Machine-learning estimates, not calculations

Pmn21 Cu2CdSiSe4(110) on I4/mmm Bi2O2Se(112) was studied in surrogate r2SCAN+rVV10, where its work of separation equals 0.5 J m-2.
tetragonal NbTe4 (110) grown on tetragonal NbP (103) was studied in surrogate r2SCAN+rVV10, where its work of separation equals 0.7 J m-2.